Rough figures, taken from calculations and perturbed at random

We ran approximate HSE06 on O at an interstitial site next to the F_O substitutional defect in o-HfO2 (Pca21) (remark: the host may rearrange around F_O–O_i(-3)) and found that its binding energy associated with F_O(-1) + O_i(-2) → F_O–O_i(-3) is 1.02 eV.